{"formula": "Mg₃Al₂GaAs₃Se₃", "sg": "Pmn2₁", "xc": "ML-HSE06", "predicted energy band gap [eV]": 2.27}
{"formula": "RbBa₅I₄", "sg": "I4/m", "xc": "ML-r2SCAN", "predicted energy band gap [eV]": 0.00}